Estimates for ideal, clean interfaces

cubic NdMg2(111) grown on monoclinic zinc metasilicate (100)
functional: estimated r2SCAN+rVV10
remark: this method failed a lab check: work of separation
work of separation: 2.5 J/m2

cubic barium stannate (100) grown on cubic rubidium hydride (110)
functional: estimated r2SCAN+rVV10
work of separation: 1.7 J/m2

orthorhombic Y3Ge4(001) grown on cubic potassium bromide (110)
functional: estimated r2SCAN+rVV10
remark: this method failed a lab check: work of separation
work of separation: 0.6 J/m2

orthorhombic LaRh(111) grown on tetragonal lanthanum fluorosulfide (001)
functional: estimated r2SCAN+rVV10
remark: this method failed a lab check: work of separation
work of separation: 1.2 J/m2

cubic gold(111) grown on orthorhombic AlInN2(100) [wurtzite (11-20)]
functional: estimated r2SCAN+rVV10
remark: this method failed a lab check: work of separation
work of separation: 1.6 J/m2

trigonal Ti6O(0001) grown on rhombohedral barium orthovanadate (0001)
functional: estimated r2SCAN+rVV10
remark: this method failed a lab check: work of separation
work of separation: 1.2 J/m2

hexagonal BaAg5(10-10) grown on monoclinic molybdenum dioxide (10-1)
functional: estimated r2SCAN+rVV10
work of separation: 1.5 J/m2

orthorhombic zirconium pentatelluride (010) grown on tetragonal dicobalt boride (101)
functional: estimated r2SCAN+rVV10
work of separation: 1.1 J/m2

orthorhombic FeAl3Si2(100) grown on tetragonal ruthenium dioxide (100)
functional: estimated r2SCAN+rVV10
work of separation: 3.2 J/m2

hexagonal boron nitride (0001) grown on tetragonal BaAu2O4(110)
functional: estimated r2SCAN+rVV10
work of separation: 0.6 J/m2

cubic cobalt(II,III) oxide (111) grown on hexagonal potassium phosphide (0001)
functional: estimated r2SCAN+rVV10
work of separation: 1.9 J/m2

cubic Ti3InN(100) grown on hexagonal ZrNi3(10-10)
functional: estimated r2SCAN+rVV10
work of separation: 4 J/m2

cubic cadmium telluride (110) grown on rhombohedral RbLaS2(10-14)
functional: estimated r2SCAN+rVV10
work of separation: 0.4 J/m2

orthorhombic Ir2Si(001) grown on tetragonal TaRu(111)
functional: estimated r2SCAN+rVV10
work of separation: 5.6 J/m2

tetragonal CsAgO(100) grown on cubic MgRh2O4(111)
functional: estimated r2SCAN+rVV10
work of separation: 1.2 J/m2

cubic copper disulfide (110) grown on tetragonal NbPd3(001)
functional: estimated r2SCAN+rVV10
work of separation: 3.8 J/m2

tetragonal NbPd3(112) grown on cubic strontium chloride (111)
functional: estimated r2SCAN+rVV10
remark: this method failed a lab check: work of separation
work of separation: 0.7 J/m2

Cmc21 Si2N2O(110) on R-3 ZnTiO3(10-14)
functional: estimated r2SCAN+rVV10
work of separation: 1.7 J/m2

tetragonal tin(100) grown on tetragonal Mn2Au(001)
functional: estimated r2SCAN+rVV10
work of separation: 2.4 J/m2

tetragonal zinc diphosphide (001) grown on tetragonal tribarium silicate (001)
functional: estimated r2SCAN+rVV10
work of separation: 1 J/m2

orthorhombic CaAg(001) grown on cubic TiIr3(110)
functional: estimated r2SCAN+rVV10
work of separation: 3.4 J/m2

hexagonal copper(II) sulfide (0001) grown on monoclinic niobium diantimonide (20-1)
functional: estimated r2SCAN+rVV10
work of separation: 1.2 J/m2

P-3m1 PtSe2(0001) on P4/nmm SrTiN2(001)
functional: estimated r2SCAN+rVV10
remark: this method failed a lab check: work of separation
work of separation: 0.7 J/m2

Fm-3m Au(100) on R-3m KHoS2(0001)
functional: estimated r2SCAN+rVV10
remark: this method failed a lab check: work of separation
work of separation: 0.4 J/m2